Neural-network predictions for real and hypothetical materials (not first-principles results):

formula; space group; method; result
Cl6 F1 Ga1 H1 Hg1 Rb5; P-1; ML-r²SCAN+rVV10; bulk modulus K 16.6 GPa
Au3In contact to cadmium selenide (0001); -; ML-r2SCAN meta-GGA; interfacial energy γ 0.28 J m-2